Estimated by a model fitted to DFT

[ML-HSE06] monoclinic HfO2 (space group P21/c), C on Hf's site next to interstitial Co: pair binding energy ((C_Hf-Co_i)^{4-} formed from C_Hf^{4-} + Co_i^{0}, isolated defects minus complex) = 2.72 eV
[ML-predicted HSE06] α-Al2O3, defect pair of the Fe interstitial and a La-on-Al substitution: pair binding energy ((La_Al-Fe_i)^{+} formed from La_Al^{0} + Fe_i^{+}, isolated defects minus complex) = 0.26 eV